Predictions of a model fitted to DFT for real and hypothetical materials (not calculations):

Ag₆MnTe₁₂V [P312, #149]
functional: ML-r²SCAN
bulk modulus: 41 GPa

Al₄In₃MgSr₂ [P4̄m2, #115]
functional: ML-r²SCAN
plasma frequency: 3.7 eV

CsCl2F [R3m], (11-20) surface, from the bulk band edges
functional: ML-r²SCAN
ionization energy: 6.4 eV

cubic Mg₃P₂ (110) covered by tetragonal VNi₃ (101)
functional: ML-r²SCAN+rVV10 with HSE06 band edges
remark: this method failed a lab check
electron barrier: 0.4 eV

LiMg2InTe4 [Pc]
functional: ML-HSE06
predicted band gap: 2.6 eV

NaCl-type KI (100) deposited on cubic IrP₃ (100)
functional: ML-r²SCAN+rVV10
remark: this method failed a lab check
work of separation: 0.3 J/m²

C₆Sc₆U [R3̄, #148], C–U exchange defect, charge: 0
functional: ML-r²SCAN
energy to exchange two nearby atoms: 8.7 eV

Ca₈Cu₆Ni₈Sn₄Y₅ [P2/m, #10]
functional: ML-PBEsol
bulk modulus: 63 GPa

GaLaO₂ [C2/m, #12]
functional: ML-HSE06
predicted band gap: 0.1 eV

I₃K₂Na₄P [P3̄m1, #164], (011̄2) face
functional: ML-r²SCAN
ionization energy: 3.0 eV

As₃Be₂₀Ga₅P₂Se₂₀ [I4̄m2, #119]
functional: ML-r²SCAN
bulk modulus: 78 GPa

LaZn contact to c-BN (001)
functional: ML-r²SCAN with HSE06 band edges
remark: this method failed a lab check
electron barrier: 3.6 eV

Cr₃Li₃O₁₂PtZr₂ [P4₁22, #91], neutral vacancy on the O sublattice, O-rich
functional: ML-r²SCAN
formation energy: 3.6 eV

antifluorite Na₂O
functional: ML-r²SCANh
remark: without LO-TO splitting
highest zone-center phonon: 297 cm⁻¹

FeMn₂O₆Sn [P1, #1], Sb replacing Sn
functional: ML-DD-RSH-CAM
remark: further charges may be stable
transition level above valence band (+1/0): 2.4 eV

ScNb4MoO12 [P2/m], neutral O vacancy, O-rich
functional: ML-r²SCAN
formation energy: 5.4 eV

B₃CCa₄Mn₃Se₁₅ [P6₃, #173]
functional: ML-r²SCAN+U and HSE06
electronic permittivity: 7.0

a-Hf–La–O–N (24.6 at.% Hf, 16.4 at.% La, 29.5 at.% O and 29.5 at.% N)
functional: ML-r²SCAN with HSE06's shift
remark: a learned potential made the glass; this method failed a lab check
predicted Tauc gap: 3.1 eV

bilayer CaBr(OH)
functional: ML-r²SCAN+rVV10
remark: this method failed a lab check
work of separation: 0.32 J/m²

BaSr3Zr4O12 [P-3], O migration by the vacancy mechanism, charge: -2, path: the easiest
functional: ML-r²SCAN on a learned potential's paths
migration barrier: 0.7 eV

H₈N₂O₅Pb₅ [P1̄, #2]
functional: ML-HSE06
predicted band gap: 3.2 eV

RuSb₃ [R3̄m, #166], (101̄7) face
functional: ML-r²SCAN+rVV10
surface energy: 0.9 J/m²

amorphous SiO2/HfO2 with an oxide layer of 75% Ti and 25% La
functional: ML-r²SCAN
remark: a learned potential made the glass; this method failed a lab check; the HfO2 is largely crystalline
threshold shift: -0.22 V

Cl₃PbRb [P2₁/m, #11]
functional: ML-r²SCAN+rVV10
hole mass: 2.3 m_e

Ba₄KO₅ [Immm, #71], neutral vacancy on the O sublattice, O-rich
functional: ML-r²SCAN+rVV10
formation energy: 0.3 eV

Pm-3m ScF3(110) on P21/c LaTaO4(100)
functional: ML-r²SCAN+rVV10 with HSE06 band edges
valence offset (film less substrate): -2.6 eV

Ba (110) on a Ti-terminated PbTiO₃ (100) (tetragonal perovskite type) substrate
functional: ML-r²SCAN+rVV10 with HSE06 band edges
electron barrier: 0.2 eV

Mn₃Si contact to c-BN (110)
functional: ML-r²SCAN
interface energy: 4.3 J/m²

Si2NCl5 [P21/c], temperature: 300
functional: ML-r²SCAN+rVV10
mean lattice thermal conductivity with one isotope of each element at 300 K by the Boltzmann equation in r2SCAN: 0.8 W/(m K)

a-Si–La–Al–O–N (25.5 at.% Si, 10.2 at.% La, 6.8 at.% Al, 19.6 at.% O and 38 at.% N)
functional: ML-r²SCAN+rVV10
remark: a learned potential made the glass
Young's modulus: 142 GPa

Al (111) on a MoO₂ (1̄01) (tugarinovite type) substrate
functional: ML-r²SCAN+rVV10
remark: this method failed a lab check
work of separation: 1.9 J/m²

B1 LiF (100)/trigonal BaMg₂As₂ (101̄1)
functional: ML-r²SCAN+rVV10 with HSE06 band edges
valence offset (film less substrate): -6.3 eV